| crystal | space group | case | theory | frequency ω at which the normalized cumulative κL reaches 50% [cm^-1] |
|---|---|---|---|---|
| orthorhombic Ba3Zr4B2Te3O17 | P212121, #19 | 300 K | ML-r2SCAN | 39.9 |